Task: estimate the ML-HSE06+D3 result for AlPRb$_2$S in C2/m, no. 12.
Answer: predicted band gap 2.56 eV

Task: estimate the ML-DFT-HSE06 result for As$_4$Cu$_5$H$_2$Mg$_2$O$_{18}$ in P-1, no. 2.
Answer: predicted band gap 3.78 eV

Task: estimate the ML-DFT-HSE06 result for Cd(B$_4$H$_3$O$_2$N$_2$)Cl·H$_2$O in P2$_1$/c, no. 14.
Answer: predicted band gap 5.33 eV

Task: estimate the ML-DFT-HSE06 result for Au$_7$IrY$_3$Zn$_2$ in Cmmm, no. 65.
Answer: predicted band gap 0.00 eV

Task: estimate the ML-DFT-HSE06 result for Cu$_2$S$_3$Si in P4$_2$/mnm, no. 136.
Answer: predicted band gap 2.26 eV

Task: estimate the ML-DFT-HSE06 result for IrNdO$_6$Sr$_3$ in P2$_1$/m, no. 11 (remark: 4f levels left out).
Answer: predicted band gap 3.37 eV

Q: What does ML-DFT-HSE06 give for CdHg$_2$S$_3$ in C2, no. 5?
A: The predicted band gap is 2.06 eV.

Task: estimate the ML-DFT-HSE06 result for GeP$_4$PbSe$_6$Y$_{12}$ in C2/m, no. 12.
Answer: predicted band gap 0.00 eV

Task: estimate the ML-DFT-HSE06 result for Mg7Cd4HgSb8 in Cm.
Answer: predicted band gap 0.74 eV

Task: estimate the ML-DFT-HSE06 result for NiRhS$_7$Sm$_3$ in P6$_3$, no. 173 (remark: 4f levels left out).
Answer: predicted band gap 2.07 eV

Q: What does ML-DFT-HSE06 give for Be$_3$Cd$_4$FeP$_{16}$Sn$_8$ in I-4, no. 82?
A: The predicted band gap is 1.07 eV.

Q: What does ML-DFT-HSE06 give for Ag$_2$H$_2$O$_7$P$_2$ in Fddd, no. 70?
A: The predicted band gap is 3.99 eV.

Task: estimate the ML-DFT-HSE06 result for MoRe$_3$ in Fm-3m, no. 225.
Answer: predicted band gap 0.00 eV

Task: estimate the ML-DFT-HSE06 result for ClCo$_2$F$_7$Sr$_2$ in P2$_1$/m, no. 11.
Answer: predicted band gap 4.99 eV

Q: What does ML-DFT-HSE06 give for monoclinic Na₃MgAlSnO₆ in C2, #5?
A: The predicted band gap is 5.31 eV.

Q: What does ML-DFT-HSE06 give for Pt2RhCu in I4/mmm?
A: The predicted band gap is 0.00 eV.